- largely disordered PbTi on a-HfO2: ML-DFT-r2SCAN (remark: a learned potential made the glass; this method failed a lab check) effective metal work function 3.69 eV
- FrB5O8 (space group P2_1/c, No. 14), (100) surface, from the bulk band edges: ML-DFT-HSE06 IP 8.55 eV
- Sc2O2S (space group C2/m, No. 12): ML-DFT-r2SCAN mean linear CTE at room temperature 8.1 ppm/K
- FBa3S6 (space group C2/m, No. 12): ML-DFT-r2SCAN bulk elastic modulus 35.3 GPa
- NiCo3 (space group Cmmm, No. 65): ML-DFT-r2SCAN bulk elastic modulus 217 GPa
- hexagonal ZrB2(10-11) on top of tetragonal AgGaS2(110): ML-r²SCAN+rVV10 with HSE06 band edges (remark: this method failed a lab check) E_c − E_F at the interface 0.54 eV
- PbSnO3/CaHf0.5Ti0.5O3 on KNbO3(001): an ML model of a dielectric-dependent hybrid with spin–orbit coupling (remark: this method failed a lab check) VBO (PbSnO3 − CaHf0.5Ti0.5O3) 0.73 eV
- a-W0.5Zr0.42Li0.08O2.38: ML-r²SCAN+rVV10 (remark: a learned potential made the glass) elastic modulus 61 GPa
- Ni(100)–1L-InSe interface: ML-r²SCAN+rVV10 with HSE06 band edges (remark: this method failed a lab check) E_c − E_F at the interface 0.58 eV
- amorphous Al73Ti20Hf7 oxide: ML-r²SCAN+rVV10 (remark: a learned potential made the glass) mass per unit volume 3.95 g cm⁻³
- CdNa2Cl4 (space group I-42m, No. 121): ML-DFT-r2SCAN ε_∞ 2.45
- PuScNa2O6 (space group R-3, No. 148): ML-r²SCAN+U electron band mass 6.0 m_e